Calculated results with some random noise added

{"formula": "monoclinic HfO2", "case": "N atom at an interstitial site beside Ti at a Hf site", "xc": "approximate HSE06", "remark": "Ti_Hf–N_i(+5) may not be converged; Ti_Hf–N_i can rearrange into a lower defect; N_i can rearrange into a lower defect", "energy released by the reaction Ti_Hf(+1) + N_i(+3) + h⁺ → Ti_Hf–N_i(+5) [eV]": 1.3}